Values estimated by a neural network (not calculations).

## a-As<sub>13</sub>Sb<sub>29</sub>Te<sub>14</sub>Se<sub>44</sub> (at.%)
ML-r²SCAN+rVV10 results
remark: a learned potential made the glass
density: 5.22 g/cm³

## amorphous SiO<sub>2</sub>–crystalline Zr<sub>3</sub>HfN<sub>4</sub> interface
ML-r2SCAN meta-GGA results
remark: a learned potential made the glass; this method failed a lab check
effective work function: 3.53 eV